Estimates for ideal, clean interfaces

a film of hexagonal Tm(0001) on orthorhombic Ti6Ge5(011) was studied in ML-r2SCAN+rVV10, where its W_sep equals 2.83 J m-2. a film of cubic TiN(100) on cubic RhSi(100) was studied in ML-r2SCAN+rVV10, where its W_sep equals 1.7 J m-2. Within ML-r2SCAN+rVV10, Im-3m Fe(100) on Fd-3m C(111) (remark: this method failed a lab check: work of separation) is found to have a W_sep of 4.4 J m-2. Within ML-r2SCAN+rVV10, a film of hexagonal Be(0001) on rhombohedral KNdTe2(0001) (remark: this method failed a lab check: work of separation) is found to have a W_sep of 0.37 J m-2. Within ML-r2SCAN+rVV10, a film of orthorhombic YScO3(110) on rhombohedral La4Ti3O12(01-12) is found to have a W_sep of 2.3 J m-2. a film of cubic Rb2S(111) on cubic OsSi(110) was studied in ML-r2SCAN+rVV10, where its W_sep equals 0.82 J m-2. Within ML-r2SCAN+rVV10, F-43m TbNiSb(100) on Pnma MgB4(101) is found to have a W_sep of 2.19 J m-2. Within ML-r2SCAN+rVV10, a film of cubic Ag(111) on cubic Nb(110) is found to have a W_sep of 2.92 J m-2. a film of cubic LiTl(100) on hexagonal YSF(0001) was studied in ML-r2SCAN+rVV10 (remark: this method failed a lab check: work of separation), where its W_sep equals 1.09 J m-2. Within ML-r2SCAN+rVV10, a film of tetragonal Ba3In2O6(001) on tetragonal CdSnAs2(100) is found to have a W_sep of 0.66 J m-2. Within ML-r2SCAN+rVV10, a film of trigonal Sb2Te(0001) on tetragonal Ba4Sb2O(001) (remark: this method failed a lab check: work of separation) is found to have a W_sep of 0.48 J m-2. Within ML-r2SCAN+rVV10, a film of cubic TiN(100) on trigonal Co2AlSi2(11-20) is found to have a W_sep of 1.77 J m-2. Within ML-r2SCAN+rVV10, a film of cubic PaIr3(111) on rhombohedral NiS(10-11) is found to have a W_sep of 2.97 J m-2. a film of cubic ScPt3(110) on orthorhombic FeAs2(010) was studied in ML-r2SCAN+rVV10 (remark: this method failed a lab check: work of separation), where its W_sep equals 2.73 J m-2. Within ML-r2SCAN+rVV10, a film of cubic LaNi2(111) on hexagonal TiB2(10-11) is found to have a W_sep of 2.74 J m-2. Within ML-r2SCAN+rVV10, P63/mmc TaS2(0001) on Pm-3m HfIr3(100) is found to have a W_sep of 2.81 J m-2.